## amorphous Ti74Hf26 oxide
ML-r2SCAN results
remark: a learned potential made the glass
static relative permittivity: 27.3

## W$_2$B(101) contact on MgS(100)
ML-r2SCAN+rVV10 with HSE06 band edges results
remark: this method failed a lab check
n-type Schottky barrier height: 1.00 eV

## Mg$_2$Cd$_3$TeSe$_4$ (I-4m2)
an ML model of an optimally tuned hybrid with spin-orbit coupling results
predicted E$_{gap}$: 2.14 eV

## Rb2(H6TeO6)(SO4) (P21/c)
ML-r2SCAN results
predicted E$_{gap}$: 4.27 eV